Crystal & Method & Remark & per-atom formation energy [eV/atom] \\
\hline
Ti0.31W0.3Zr0.26B0.13 metallic glass & ML-DFT-r2SCAN & a learned potential made the glass & 0.1 \\
amorphous Sb60Sn10Te30 & ML-r2SCAN+rVV10 & a learned potential made the glass & 0.0 \\
amorphous tantalum lead oxide (Pb/(Ta+Pb) = 0.41) & ML-r2SCAN+rVV10 & a learned potential made the glass & -2.6 \\
a-Si0.52Zn0.25B0.23O1.635 & ML-r2SCAN+rVV10 & a learned potential made the glass & -2.6 \\